Approximate values from a learned model for possibly hypothetical materials:

According to ML-DFT-HSE06, ordered PbWSe1.6S2.4 (Pnma) has an estimated electronic band gap E_g with SOC included of 1.52 eV.

According to ML-DFT-HSE06, Mo1 O17 Rb2 Th1 U3 Zr1 (R-3m) has an estimated electronic band gap E_g with SOC included of 3.26 eV.